Machine-learning estimates, not calculations

* thallium(10-11)/niobium(110) interface: surrogate r2SCAN+rVV10 work of separation 2.03 J/m²
* hafnium monosilicide (210)/nickel monosilicide (011) interface: surrogate r2SCAN+rVV10 work of separation 2.91 J/m²
* indium monosulfide (010)/Ag2BaS2(10-11) interface: surrogate r2SCAN+rVV10 work of separation 0.63 J/m²
* rhombohedral alumina(0001)/lead bromide (001) interface: surrogate r2SCAN+rVV10 work of separation 0.89 J/m²